formula & space group & case & method & heat of solution with respect to the pure elemental solute [eV] \\
\hline
Ge & Fm-3m & dilute Pd solute & ML-r²SCAN & -0.1 \\